Estimates, from a fitted model

compound | ML-estimated Poissons ratio
Zr₁.₈₆Cu₂Sn₁.₁₄ 0.29
GdMg₃Ag₃As₃P 0.28
Co2O2.3S0.7 0.31
CaLi₂CrN₃ [Pbca, orthorhombic] 0.24
Ti₄.₇₁₂Nb₀.₂₄₈Si₂.₆₆₄Al₀.₃₇₆ 0.23
Gd₂GeTeO₄ 0.31
Sr0.99Tb0.01Si2 [P6/mmm] 0.25
SrCs2C2O6 0.32
ZnTiNi₂As₂ 0.31
HfNi₃Rh 0.31
La3ClO4 0.31
CaZn₆Au₂ 0.33
Sr3Y2Ge3 0.21
Mg₃Nb₀.₀₉₉₅Sb₀.₈₉₅₅Bi₀.₉₉₅Te₀.₀₁ 0.34
Ti₂P₂C₃Si 0.22
HfVTi 0.35